Estimates from a network trained on simulations for real and hypothetical materials:

ML-r²SCAN+rVV10 run on monoclinic La6SnSe5 (lanthanum tin selenide) (No. 12) finished: small-sphere absorption in water over the 400–700 nm range = 21 μm²/μm³